amorphous Te0.63Lu0.23Pb0.14O1.745 was studied in ML-r2SCAN+rVV10 (remark: a learned potential made the glass), where its modulus of elasticity equals 44.4 GPa. amorphous Zn0.62Si0.19Sn0.19O1.38 was studied in ML-r2SCAN+rVV10 (remark: a learned potential made the glass), where its modulus of elasticity equals 97 GPa. Within ML-r2SCAN+rVV10, amorphous B0.85Nb0.15O1.65 (remark: a learned potential made the glass) is found to have a modulus of elasticity of 37.8 GPa. Within ML-r2SCAN+rVV10, amorphous Hf0.75Al0.21Te0.04O1.895 (remark: a learned potential made the glass) is found to have a modulus of elasticity of 148 GPa. amorphous Ge0.68Ba0.22Si0.1O1.78 was studied in ML-r2SCAN+rVV10 (remark: a learned potential made the glass), where its modulus of elasticity equals 53 GPa. Within ML-r2SCAN+rVV10, amorphous C0.7N0.19Si0.11 (2.820 g/cc) (remark: a learned potential made the glass) is found to have a modulus of elasticity of 349 GPa. amorphous 65.1HfO2–18.3Al2O3–16.6SiO2 (mol%) was studied in ML-r2SCAN+rVV10 (remark: a learned potential made the glass), where its modulus of elasticity equals 138 GPa. amorphous Al60Si33Mg7 oxide was studied in ML-r2SCAN+rVV10 (remark: a learned potential made the glass), where its modulus of elasticity equals 114 GPa.